{"formula": "Pd3ZnMg2Th6", "sg": "Pmm2", "xc": "ML-r2SCAN+rVV10", "estimated VBM–CBM gap [eV]": 0.00}
{"formula": "Hg3Ba2F10", "sg": "C2/m", "xc": "ML-HSE06", "estimated VBM–CBM gap [eV]": 3.67}
{"formula": "Au3SrSb", "sg": "Cmcm", "case": "(110) facet", "xc": "ML-r2SCAN+rVV10", "surface formation energy [J/m2]": 0.78}
{"formula": "crystalline NiAgN2/a-ZrO2 stack", "xc": "ML-r2SCAN", "remark": "a learned potential made the glass", "unrelaxed work of adhesion [J/m2]": 1.39}
{"formula": "Ti2GaNi4Li5O12", "sg": "C2", "xc": "ML-r2SCAN", "hole mass [m_e]": 3.23}
{"formula": "Sn5Cu6", "sg": "I4/mmm", "xc": "ML-r2SCAN", "formation energy per atom [eV per atom]": 0.09}
{"formula": "amorphous Co36N60H4 at 2.595 g/cm³", "xc": "ML-r2SCAN+rVV10", "remark": "a learned potential made the glass", "Young's modulus [GPa]": 194}
{"formula": "PdMgBi2O6", "sg": "P2_1/c", "xc": "ML-HSE06", "estimated VBM–CBM gap [eV]": 2.17}
{"formula": "crystalline Ti3Nb/a-ZrO2 stack", "xc": "ML-r2SCAN", "remark": "a learned potential made the glass", "unrelaxed work of adhesion [J/m2]": 4.70}
{"formula": "Li2Fe3O5", "sg": "I213", "xc": "ML-r2SCAN+U+rVV10", "estimated VBM–CBM gap [eV]": 1.11}
{"formula": "amorphous Hf86Cr14 oxynitride with 43% N", "xc": "ML-r2SCAN with HSE06's shift", "remark": "a learned potential made the glass; this method failed a lab check", "estimated Tauc optical gap [eV]": 3.13}
{"formula": "TaTi2Sn2C2", "sg": "R-3m", "xc": "ML-r2SCAN", "estimated VBM–CBM gap [eV]": 0.00}
{"formula": "a-La2O3-SrO (molar ratio 35.1:64.9)", "xc": "ML-r2SCAN", "remark": "a learned potential made the glass", "static relative permittivity ε_r": 19.2}
{"formula": "a-MgO/Si3Ge interface", "xc": "ML-r2SCAN with hybrid band edges", "remark": "a learned potential made the glass; this method failed a lab check", "conduction-band offset ΔE_c (MgO minus Si3Ge) [eV]": 1.63}
{"formula": "Al3TiSc2", "sg": "Imma", "xc": "ML-r2SCAN", "bare plasma frequency ω_pl [eV]": 2.64}
{"formula": "barium cuprate", "sg": "Cmcm", "xc": "ML-r2SCAN and HSE06", "ε_s": 14.3}
{"formula": "Zr6C5", "sg": "P3_112", "xc": "ML-r2SCAN", "Drude plasma frequency calculated with r2SCAN [eV]": 2.71}
{"formula": "AlZn2AgTe4", "sg": "I-42m", "xc": "ML-r2SCAN+rVV10", "remark": "without LO-TO splitting", "highest phonon wavenumber at q = 0 (without LO–TO splitting) [cm-1]": 313}
{"formula": "ReC4As2H16Cl6", "sg": "Immm", "xc": "ML-r2SCAN+rVV10", "formation energy per atom [eV per atom]": -0.40}
{"formula": "K2TbI5", "sg": "Pnma", "case": "(011) surface", "xc": "ML-r2SCAN", "remark": "4f levels left out", "ionization potential (IP) [eV]": 5.94}
{"formula": "GaLaN2", "sg": "Cmcm", "xc": "ML-HSE06", "estimated VBM–CBM gap [eV]": 2.01}
{"formula": "CuAu (101) coating on GaPO4 (01−12) (berlinite structure)", "xc": "ML-r2SCAN+rVV10 with HSE06 band edges", "E_c − E_F at the interface [eV]": 2.67}
{"formula": "GdSi2 on Ga2AsP(110)", "xc": "ML-r2SCAN", "interface energy per unit area [J/m2]": -0.21}
{"formula": "Fm-3m Li2O(111) on Fd-3m Si(100), fit 2", "xc": "ML-r2SCAN+rVV10 with HSE06 band edges", "valence band offset of Li2O with respect to Si [eV]": -2.71}
{"formula": "CaSc2TiO6", "sg": "R3", "case": "Li on Ca's site", "xc": "ML-DD-RSH-CAM", "remark": "further charges may be stable", "(0/1-) thermodynamic transition level above the valence band edge [eV]": 1.89}
{"formula": "KAlGe", "sg": "P4/nmm", "xc": "ML-r2SCAN+rVV10", "formation energy per atom [eV per atom]": -0.26}
{"formula": "Li2BiMoO8P", "sg": "Ibca", "xc": "ML-HSE06", "estimated VBM–CBM gap [eV]": 4.82}
{"formula": "PdTiZr", "sg": "I4mm", "case": "(103) facet", "xc": "ML-r2SCAN", "surface formation energy [J/m2]": 1.83}
{"formula": "P-AuBr (001)/cubic Si (110) heterointerface, fit 2", "xc": "ML-r2SCAN+rVV10 with HSE06 band edges", "valence band offset of AuBr with respect to Si [eV]": -0.27}
{"formula": "junction between In0.25Ga0.75As and MgS0.875Se0.125 grown on GaP(001)", "xc": "ML-HSE06 + SOC", "remark": "this method failed a lab check", "valence band offset of In0.25Ga0.75As with respect to MgS0.875Se0.125 [eV]": 2.47}
{"formula": "RuNi4Pt", "sg": "F-43m", "xc": "ML-r2SCAN", "estimated VBM–CBM gap [eV]": 0.00}
{"formula": "junction between PbTiO3 and LaAl0.5Sc0.5O3 grown on NdGaO3(001)", "xc": "an ML model of a dielectric-dependent hybrid + SOC", "remark": "this method failed a lab check", "valence band offset of PbTiO3 with respect to LaAl0.5Sc0.5O3 [eV]": 1.28}